Surrogate-model predictions for materials that may not exist

With ML-r²SCAN, we obtain for Ti2VGa2 (space group P4/mbm) a predicted band gap of 0.00 eV.
With ML-HSE06 + SOC, we obtain for ZnS0.1875Te0.8125/InAs0.1875P0.8125 on In0.375Al0.625As(001) (remark: this method failed a lab check) an electron barrier from the first layer into the second of -0.92 eV.
With ML-r2SCAN+rVV10, we obtain for Ca2SiO4 (100) on top of SrBiO3 (10-1) (remark: this method failed a lab check) a work of separation of 1.32 J/m².
With ML-r²SCAN, we obtain for Ca4Y12Cu3AgRh2 (space group Immm, orthorhombic) a predicted band gap of 0.00 eV.
With ML-r²SCAN, we obtain for HfZn2CdRu2 (space group P21/c, monoclinic) (remark: without LO-TO splitting) a top optical phonon of 263 cm⁻¹.
Calculations on crystalline WAlN2/amorphous ZrO2, with 7 O/nm² at the interface with ML-r²SCAN (remark: a learned potential made the glass; this method failed a lab check) yield an effective work function of 4.52 eV.
Calculations on HfAuZn2 (space group F-43m, cubic) with ML-r²SCAN yield a predicted band gap of 0.00 eV.
Calculations on Sr9HfZr6Sn2N18 (space group C2/m) with ML-r²SCAN yield a static permittivity of 83.